Machine-learning estimates, not calculations

According to estimated HSE06, the H_i-Na_i pair in rutile TiO2 in P42/mnm has a charge-conserving binding energy for H_i(+1) + Na_i(+1) → H_i–Na_i(+2) of 0.02 eV.
At the ML-predicted HSE06 level, Be on C's site next to interstitial vanadium (V, which isn't a vacancy) in C in Fd-3m shows a binding energy (positive if they attract) (Be_C(-1) + vanadium_i(+1) → Be_C–vanadium_i(0)) of 4.81 eV.
At the ML-HSE06 level, Al on Si's site next to Sb on Si's site in alpha-quartz SiO2 in P3221 shows a binding energy (positive if they attract) (Al_Si(-1) + Sb_Si(-1) → Al_Si–Sb_Si(-2)) of -0.72 eV.
At the ML-predicted HSE06 level, the Al_Mg-P_Mg complex in rock-salt MgO (remark: shallow levels aren't counted) shows a (+4/+2) level measured from the valence band maximum of 2.59 eV.
According to surrogate HSE06, the Ge_Al-Mn_i complex in θ-Al2O3 has an energy gain upon Ge_Al(-1) + Mn_i(0) → Ge_Al–Mn_i(-1) of 0.67 eV.
According to ML-predicted HSE06, a nearest-neighbor pair of substitutional Ta on the Si sublattice and a Sn_Si substitution in diamond cubic Si has a binding energy (positive if they attract) (Sn_Si(0) + Ta_Si(+1) → Sn_Si–Ta_Si(+1)) of 0.15 eV.
According to estimated HSE06, substitutional rhenium on the gallium sublattice paired with selenium replacing an oxygen atom in β-Ga2O3 has a binding energy of the pair in charge state +6 of -2 eV.
At the ML-predicted HSE06 level, the Be_Hf-Cu_i complex in monoclinic HfO2 in P21/c shows a binding energy (positive if they attract) (Be_Hf(-2) + Cu_i(+2) → Be_Hf–Cu_i(0)) of 2.58 eV.
At the surrogate HSE06 level, a vacancy on the nitrogen site paired with a nickel interstitial in wurtzite AlN in P63mc (remark: shallow levels aren't counted) shows a transition level above valence band (+1/0) of 3.8 eV.
At the surrogate HSE06 level, a complex of indium in place of one germanium atom and interstitial nickel in α-Ge (remark: shallow levels aren't counted) shows a transition level for 0/-1 relative to the VBM of 0.31 eV.
At the surrogate HSE06 level, the 1NN complex of an interstitial H atom with a single Na interstitial in bulk 2H-WS2 shows a binding energy with the Fermi level at mid-gap of 0.31 eV.
According to estimated HSE06, the nearest-neighbour pair of Br on the O sublattice and one I atom in place of a host O atom in Hf0.5Zr0.5O2 in hafnia's polar orthorhombic form, with Hf and Zr in alternate (001) planes has a charge-conserving binding energy for Br_O(+1) + I_O(+1) → Br_O–I_O(+2) of 0.29 eV.
According to ML-predicted r2SCAN, Ti_Zn + V_Zn complex [-2] in zinc-blende ZnSe has a diffusion barrier of 1.5 eV.
According to ML-estimated HSE06, the Al_C-Cr_i pair in 4H-SiC (remark: shallow levels aren't counted) has a charge transition level (+1/0) below the conduction band minimum of 1.27 eV.
At the surrogate HSE06 level, the nearest-neighbour configuration of the B-on-Be substitution and the B_Be substitutional defect in wurtzite BeO in P63mc shows a binding energy (positive if they attract) (B_Be(+1) + B_Be(+1) → B_Be–B_Be(+2)) of -0.72 eV.
At the ML-estimated r2SCAN level, migration of interstitial N in GeO2 in P3121 (α-quartz, charge +1) shows a migration enthalpy of 1.58 eV.
At the estimated HSE06 level, Ga in place of one Ge atom beside Ag on the Ge site in zinc-blende SiGe (an ordered alloy) shows a binding energy with the Fermi level at the conduction band's bottom of -0.33 eV.
According to estimated HSE06, a nearest-neighbor pair of rhenium in place of one indium atom and cadmium replacing an indium atom in zinc-blende InP (remark: shallow levels aren't counted) has a transition level for 0/-1 relative to the VBM of 1.33 eV.
At the surrogate r2SCAN level, vacancy-mediated Lu_Ru (V_Ru partner) in Ru in P63/mmc (hcp) shows a hopping barrier for long-range diffusion of 2.7 eV.
At the ML-estimated HSE06 level, K on Si's site next to interstitial O in β-Si3N4 (remark: shallow levels aren't counted) shows a +1/0 thermodynamic level (from VBM) of 1.04 eV.
According to ML-HSE06, F on interstitial sites in the -1 charge state in bixbyite Sc2O3 has an activation energy for migration of 1.52 eV.
According to ML-predicted HSE06, an extra H atom between lattice sites and Re substituting for In side by side in InGaZnO4 in P2/m (an ordered alloy) has a binding energy when E_F lies at the conduction band's bottom of 0.31 eV.
According to ML-HSE06, P in place of one Se atom next to a Te_Se substitution in bulk 2H-WSe2 (remark: shallow levels aren't counted) has a transition level for 0/-1 relative to the VBM of 0.17 eV.
At the ML-HSE06 level, the Nb interstitial carrying total charge +1 in zinc-blende GaSb shows a rate-limiting migration barrier of 1.31 eV.
At the surrogate HSE06 level, a complex of Hf substituting for Ga and In on the Ga site in zinc-blende GaAs in F-43m shows a stabilization energy of the pair in Hf_Ga(+1) + In_Ga(0) → Hf_Ga–In_Ga(+1) of 0.01 eV.
At the ML-estimated hybrid DFT (HSE06) level, interstitial vanadium neighboring N incorporated on the O sublattice in tetragonal SnO shows a binding energy (positive if they attract) (Fermi level at mid-gap) of 1.18 eV.
According to estimated HSE06, the nearest-neighbour configuration of the Ga vacancy and substitutional Ba on the Ga site in wurtzite GaN in P63mc (remark: shallow levels aren't counted) has a position of the -1/-2 level above the VBM of 2.2 eV.
According to ML-estimated HSE06, a vacancy on the N site beside a Ti atom occupying a B site in c-BN (remark: shallow levels aren't counted) has a thermodynamic charge transition level (-1/-2) from the valence band of 5.33 eV.
At the ML-HSE06 level, a Zr vacancy next to a vacancy on the Zr site in monoclinic ZrO2 shows a complex binding energy, v_Zr(-1) + v_Zr(0) → v_Zr–v_Zr(-1) of 1.31 eV.
According to ML-estimated HSE06, the Al_Zn-Mn_i complex in wurtzite ZnO in P63mc has a binding energy (positive if they attract) (Al_Zn(+1) + Mn_i(0) → Al_Zn–Mn_i(+1)) of 0.03 eV.
According to ML-HSE06, a nearest-neighbor pair of a Sn atom occupying a Si site and a Re_Si substitution in hafnon (HfSiO4) has a binding energy (positive if they attract) (Re_Si(0) + Sn_Si(0) → Re_Si–Sn_Si(0)) of 0.1 eV.
At the ML-estimated HSE06 level, the complex formed by a Si interstitial and vanadium at an interstitial site in N2 O1 Si2 in Cmc21 (remark: shallow levels aren't counted) shows a transition level above valence band (+3/+2) of 1.57 eV.